Estimates, from a fitted model

Columns: ML-estimated band gap energy [eV]; ML-estimated thermal conductivity [W/(cm K)]; ML-estimated modulus of compression [GPa]; ML-estimated volume per atom [Å³]
HoPdSb: 0.21 0.0268 98 23
Sr2YGaTe5: 1.2 0.0075 34.0 33
InAs0.01P0.99: 1.4 0.370 69 25
CaGd2IrS6: 1.2 0.0191 85 21
Cs2BiAgI4.8Br1.2: 2.0 0.00284 19.2 42
Y3ZrGaS8: 2.1 0.0118 72 21
K3AuO2: 2.3 0.0124 29.7 23
Cs2Mn0.8Cd0.2Br4: 4.2 0.00483 13.4 38
(NH4)2GeCl6: 4.7 0.0116 13.3 14.7
Rb0.8Cs0.2YZnSe3: 2.5 0.0108 27.7 29
NaTi2BiSe6: 0.64 0.0067 35.6 24
Zn2.16Cd0.84P2: 1.1 0.0205 69 19.0
InCu0.52Zn2.48S4: 2.2 0.0330 68 21
K0.25Na0.75SnAs: 0.69 0.0169 30.6 28
NiCoF3.8Cl0.2: 4.9 0.0344 96 11.9
SrSnP2: 1.4 0.0288 49.0 27
HoS4SbTl2: 1.5 0.0070 36.1 26
Tl2Al2SeTe3: 1.3 0.00497 24.4 30
Mg5CoO1.5S4.5: 2.6 0.0262 74 17.4
K0.2Rb0.8Br [Fm-3m, cubic]: 6.8 0.0169 14.2 40
KGaGeO4: 5.3 0.0315 52 15.6
Nb2H15N6Cl7 [Cmcm]: 3.4 0.0149 15.4 12.9
Y0.9Gd0.1O1.4H0.2: 5.2 0.0247 138 13.6
ZrS0.27Se1.73: 1.1 0.0416 37.3 25